Rough figures, taken from calculations and perturbed at random

## zinc-blende GaP, vacancy-mediated sulfur diffusion on the phosphorus sublattice, q=+2
approximate HSE06 results
remark: The guest and the vacancy have formal charges of one sign, so they may repel, and be kept together only by the definition
migration barrier in all three dimensions: 2.48 eV